Approximate values from a learned model for real and hypothetical materials:

formula	space group	functional	result
orthorhombic In₂Ca₆As₆S₂₁O₃	P2₁2₁2₁, No. 19	ML-r²SCANh	optical dielectric constant 4.6
triclinic Sn₃La₃Mg₂O₁₂F	P1, No. 1	ML-r²SCAN	optical dielectric constant 4.0
SrAl2Ge2O8	P-3	ML-HSE06	optical dielectric constant 2.5
monoclinic yttrium fluoride	C2/c, No. 15	ML-r²SCAN+U and HSE06	optical dielectric constant 2.4
monoclinic PuLaTl₂Se₄	P2/m, No. 10	ML-r²SCAN and r²SCAN+rVV10	optical dielectric constant 7.4
YS2	P21/c	ML-r²SCAN and PBEsol	optical dielectric constant 10
monoclinic BiY₂K₃O₆	C2/m, No. 12	ML-r²SCAN	electronic contribution to the dielectric constant from r2SCAN 3.9
trigonal Mg₄YKSe₄S₂	P3̄m1, No. 164	ML-r²SCAN	electronic contribution to the dielectric constant from r2SCAN 4.5